Machine-learning estimates, not calculations

ML-estimated r²SCAN+rVV10 gives W₂C(111)/Mo₃Te₄(10-11) a work of separation of 2.3 J/m². ML-estimated r²SCAN+rVV10 gives Hf₂S(0001)/CuGaO₂(11-20) (remark: this method failed a lab check: work of separation) a work of separation of 3.1 J/m². ML-estimated r²SCAN+rVV10 gives P63/mmc Co(0001) on C2/c GdNbO4(110) (remark: this method failed a lab check: work of separation) a work of separation of 1 J/m². ML-estimated r²SCAN+rVV10 gives PtAl(111)/Mo(111) a work of separation of 4.5 J/m². ML-estimated r²SCAN+rVV10 gives YGe₃(010)/SrCN₂(01-12) (remark: this method failed a lab check: work of separation) a work of separation of 1.2 J/m². ML-estimated r²SCAN+rVV10 predicts that ZrSe₂(0001)/SnO₂(100) has a work of separation of 0.3 J/m². ML-estimated r²SCAN+rVV10 gives Ta(111)/Bi₂Se₃(0001) (remark: this method failed a lab check: work of separation) a work of separation of 2.9 J/m². ML-estimated r²SCAN+rVV10 gives TiAl(001)/Cs(111) a work of separation of 0.7 J/m². ML-estimated r²SCAN+rVV10 gives Fm-3m Al(110) on I4/mmm Sr2TiO4(001) (remark: this method failed a lab check: work of separation) a work of separation of 1.1 J/m². ML-estimated r²SCAN+rVV10 predicts that P63/mmc NbSe2(0001) on I-42d CuAlTe2(103) (remark: this method failed a lab check: work of separation) has a work of separation of 0.3 J/m². ML-estimated r²SCAN+rVV10 gives Zr₅Te₆(10-11)/PbF₂(110) (remark: this method failed a lab check: work of separation) a work of separation of 0.6 J/m². ML-estimated r²SCAN+rVV10 predicts that Pnma PtSi(100) on Fm-3m SnF3(111) (remark: this method failed a lab check: work of separation) has a work of separation of 1.1 J/m². ML-estimated r²SCAN+rVV10 gives Sc₂C(0001)/ThRh₃(111) a work of separation of 3.4 J/m². ML-estimated r²SCAN+rVV10 gives cubic PbTiO₃(100)/BaI₂(100) a work of separation of 0.4 J/m². ML-estimated r²SCAN+rVV10 predicts that Ag₃Sn(021)/YCu₅(10-10) has a work of separation of 2.3 J/m². ML-estimated r²SCAN+rVV10 gives Cmcm VB(010) on R-3c LaCuO3(01-12) a work of separation of 6.3 J/m².